Estimated by a model fitted to DFT

When a SrHg(100) (Pm-3m)/Ni(111) (Fm-3m) junction is calculated with ML-r²SCAN+rVV10, the work of separation is 2.5 J/m².
We ran ML-r²SCAN+rVV10 on Cmcm FeAl6(100) on I4/mmm TiH2(112) and found that its work of separation is 2 J/m².